Estimated by a model fitted to DFT

4H-carborundum, P<sub>C</sub>-Va<sub>C</sub> complex by ML-HSE06 -> binding energy (positive if they attract) (P_C(+1) + v_C(-2) → P_C–v_C(-1)) 1.9 eV